Surrogate-model predictions

formula	functional	remark	work of separation [J/m²]
I4/mmm ZrH2(101) on F-43m CdS(100)	ML-estimated r²SCAN+rVV10	this method failed a lab check: work of separation	1.7